At the ML-r²SCAN level, Hf<sub>2</sub>VPt (space group No. 123) shows a cohesion energy of 6.38 eV per atom.

According to ML-r²SCAN, PaTcGe (space group Pnma) has a cohesion energy of 6.12 eV per atom.

At the ML-r²SCAN level, Ru2CeFe3O9 (space group Cmcm) shows a cohesion energy of 5.51 eV per atom.

According to ML-r²SCAN, AgAuTe<sub>2</sub> (space group No. 123) has a cohesion energy of 2.73 eV per atom.